Values estimated by a neural network for real and hypothetical materials (not simulated directly)

ML-r²SCAN with HSE06 band edges run on LaIr₂/InAs(110) (remark: this method failed a lab check) finished: n-type Schottky barrier height = -0.51 eV
ML-r²SCAN with HSE06's shift run on amorphous Si61Ba25P14 oxide (remark: a learned potential made the glass; this method failed a lab check) finished: predicted optical band gap Eg from the Tauc plot = 6.62 eV
ML-r²SCAN+rVV10 run on amorphous Sn₀.₃₆Zn₀.₂₉Mg₀.₂₁In₀.₁₄Ox (remark: a learned potential made the glass) finished: elastic modulus = 118 GPa
ML-r²SCAN+U run on K₂BiPuO₆ in Immm, temperature: 300 K finished: lattice thermal conductivity κl in the absence of isotopic disorder = 1.99 W m-1 K-1
ML-r2SCAN run on crystalline Zr₃NbN₄ on top of a-ZrO₂ (remark: a learned potential made the glass) finished: rigid work of separation = 2.55 J m⁻²
ML-r2SCAN run on Gd₂Zn₂Sn₇RuO₂₁ in C2/m finished: formation energy per atom = -2.03 eV per atom
ML-r²SCAN with HSE06 band edges run on ScPd₂Ga/Si(001), with Au segregated at the interface (remark: this method failed a lab check) finished: n-type Schottky barrier height = 0.38 eV
ML-r2SCAN run on SrCaMn₄P₈(011) slab in Amm2 finished: E_surf = 0.82 J m⁻²
ML-r2SCAN run on Rh dissolved in Co (hcp) at 550 K finished: free energy of grain boundary segregation = -0.19 eV
ML-HSE06 run on Sr₂AsBr in R-3m finished: predicted bandgap energy = 2.04 eV
ML-r2SCAN run on amorphous Ta26B29Co26Ti19 (remark: a learned potential made the glass) finished: formation energy = -0.28 eV per atom
ML-r2SCAN run on WNi9Zn2 in I4/mmm finished: shear modulus G = 96 GPa
ML-r²SCAN+rVV10 with HSE06 band edges run on zinc-blende ZnTe, fluorine on the tellurium site (FTe), at the defect's most favorable μ limit (remark: further charges may be stable) finished: formation energy with the Fermi level at midgap = 1.96 eV
ML-r2SCAN run on largely disordered Cd₃Zr on top of a-Al₂O₃ (remark: a learned potential made the glass; this method failed a lab check) finished: effective work function of the metal on the dielectric = 3.72 eV
ML-r²SCAN+rVV10 run on InCr₃VTe₈ in R3m finished: shear modulus G = 18.7 GPa
ML-HSE06 run on Li2Ni17PdO34 in C2/m, (201) surface, from the bulk band edges finished: ionisation energy = 7.57 eV